Estimated by a model fitted to DFT

surrogate r2SCAN+rVV10 gives the TiN(100)/PbS(111) interface (remark: this method failed a lab check: work of separation) a W_sep of 0.47 J/m2.